Machine-learning estimates, not calculations

At the ML-estimated HSE06 level, a Be atom occupying a Hf lattice site neighboring a P atom occupying a Hf lattice site (Be$_\text{Hf}$–P$_\text{Hf}$) in m-HfO$_{2}$ (remark: shallow levels aren't counted) shows a (3−/−) charge transition level above the VBM of 4.45 eV.